A fitted model's guesses for known or invented materials (not simulated directly):

Calculations on Y2NiGaO6 [R3] (at 300 K) with ML-r²SCAN+U yield a Wigner coherence term as a percentage of total κ_L of 9.7.
Calculations on TeRu3O6 [P-1] with ML-r²SCAN+U yield a max. atomic moment of 0.82 μB.
Calculations on La6ZnCu3Pd14 [C2] with ML-r2SCAN meta-GGA yield a reflectance (λ = 450 nm) of 48.7 %.
Calculations on tellurium substituting for holmium in HoTaO4 [C2/c] (in the growth that favours it most) with ML-r²SCAN with HSE06 band edges (remark: further charges may be stable) yield a formation energy at the VBM for charge state -1 of 5.56 eV.
With ML-r2SCAN meta-GGA, we obtain for Ir4Pd2B3 [Amm2] a universal anisotropy of 1.20.
With ML-r2SCAN meta-GGA, we obtain for Mn7AlGa14BiO31 [P-1] a spacing of the two lowest CBs of 1.80 eV.
Calculations on ZrVAlP [P-6m2] with ML-r2SCAN meta-GGA yield a fraction of incident sunlight absorbed by an opaque specimen of 46.9 %.
With ML-r2SCAN meta-GGA, we obtain for BaCa4As6Au8 [P-4m2] a CIELAB lightness L* of 71.2.